Estimated by a model fitted to DFT

Formula, Space group, Case, Theory, Remark, Result
ZrN, Fm-3m, "Re migration by the vacancy mechanism, rock-salt, on N's site, paired with a vacancy of N", surrogate r2SCAN meta-GGA, -, migration barrier 3.96 eV
SiC, F-43m, "Ca migration by the interstitial mechanism, 3C, charge +2", ML-predicted r2SCAN meta-GGA, -, migration barrier 2.27 eV
Si-I, -, N-Au pair (N_i–Au_Si), estimated HSE06 hybrid DFT, shallow levels aren't counted, donor level (+/0) below E_c 1.01 eV
TiO2, P42/mnm, "Ru migration by the interstitial mechanism, rutile, charge +1", ML-predicted HSE06 hybrid DFT, -, migration barrier 1.44 eV